Estimates for ideal, clean interfaces

| crystal | theory | remark | work of separation [J/m2] |
|---|---|---|---|
| Pt(110)/trigonal SiO₂(01-11) | estimated r²SCAN+rVV10 | this method failed a lab check: work of separation | 1.41 |
| Fm-3m TbTe(100) on R-3m Ca2AsI(10-14) | estimated r²SCAN+rVV10 | this method failed a lab check: work of separation | 0.84 |
| CuAl(001)/NbRuSb(100) | estimated r²SCAN+rVV10 | this method failed a lab check: work of separation | 2.73 |
| TaB(010)/NbTe₂(20-1) | estimated r²SCAN+rVV10 | - | 2.55 |
| Ir(110)/InSbS₃(001) | estimated r²SCAN+rVV10 | this method failed a lab check: work of separation | 2.32 |
| Li₂ZrF₆(10-10)/CsPbF₃(100) | estimated r²SCAN+rVV10 | - | 0.71 |
| LaMg₃(110)/NaBr(110) | estimated r²SCAN+rVV10 | this method failed a lab check: work of separation | 0.4 |
| ruthenium diboride-type RuB₂(210) with a NiAl(110) overlayer | estimated r²SCAN+rVV10 | this method has passed no lab check, and failed one on pairs that react | 3.22 |